| formula | space group | system | method | remark | result |
|---|---|---|---|---|---|
| amorphous As21Ge25Se40S14 | - | - | ML-r2SCAN+rVV10 | a learned potential made the glass | mass per unit volume 4.1 g/cc |
| BeAl2SiP4 | I-42m | neutral vacant Si site, Si-rich limit | ML-r2SCAN | - | E_form 4.0 eV |
| a-Se38S31Si26Ga5 | - | - | ML-r2SCAN+D3 | a learned potential made the glass | predicted electronic gap not counting tail states 2.4 eV |
| MgNb4HO12 | P1 | - | ML-r2SCAN+U | - | incompressibility 119 GPa |